Estimated by a model fitted to DFT

Formula & Space group & Case & Method & Remark & Result \\
\hline
C & Fd-3m & nearest-neighbour pair of the H interstitial and an extra K atom between lattice sites & estimated HSE06 & shallow levels aren't counted & energy of the +2/+1 transition below the conduction band bottom 4.77 eV \\
4H-SiC & - & nearest-neighbor pair of a K interstitial and a vacant C site & ML-HSE06 & shallow levels aren't counted & charge transition level (+3/+2) below the conduction band minimum 2.3 eV \\
SiGe, ordered as zinc blende (the real alloy is random) & - & In_Ge-N_i complex & estimated HSE06 & shallow levels aren't counted & depth of the 0/-1 level below the CBM 0.43 eV \\
monoclinic ZrO2 & - & nearest-neighbor pair of interstitial N and Sc substituting for Zr & ML-estimated HSE06 & shallow levels aren't counted & -2/-3 transition level relative to the CBM (downward) 1.41 eV \\